1. Cr2Pd3B5 (Immm, orthorhombic): ML-r2SCAN meta-GGA C66 113 GPa
2. Bi6MgNb3O18 (P1, triclinic), at a temperature of 300 K: ML-r2SCAN meta-GGA heat-capacity-weighted anharmonic phonon linewidth as a percentage of frequency 5.3
3. Ba7Mg3MnAu16 (Pmmm, orthorhombic): ML-r2SCAN meta-GGA mass per unit volume 10 g/cm3
4. La4Li2Te (C2/m, monoclinic): ML-r2SCAN meta-GGA electrical resistivity times electron mean free path (ρ·λ) for transport along the best axis 23 ×10⁻¹⁶ Ω m²
5. EuMg2CSb (P4/mmm, tetragonal): ML-r2SCAN meta-GGA imaginary part of the interband dielectric function at 1.25 eV 6
6. CoPdPt4 (P4/mmm, tetragonal): ML-r2SCAN meta-GGA C44 90 GPa
7. Ho2Cu(HfO4)2(MoO3)2 (P-1): ML-HSE06 hybrid DFT optical refractive index 2.0
8. Ti2SrAl3 (Cmmm, orthorhombic): ML-r2SCAN meta-GGA reflectance at 650 nm 54 %
9. La5CoIn4 (P4/mmm): ML-r2SCAN meta-GGA ratio of bulk to shear moduli (K/G) 2.3
10. Ba2InCu (P21/m): ML-r2SCAN meta-GGA resistivity–mean free path product along the worst axis 140 ×10⁻¹⁶ Ω m²
11. Heusler Ru2MnGe: ML-r2SCAN meta-GGA DOS at E_F 0.52 per eV per atom
12. YCu2N2Au3 (P-4m2, tetragonal): ML-r2SCAN meta-GGA (remark: probably metallic, and in good metals electrons carry most of the heat) κ_ph,min 0.69 W m⁻¹ K⁻¹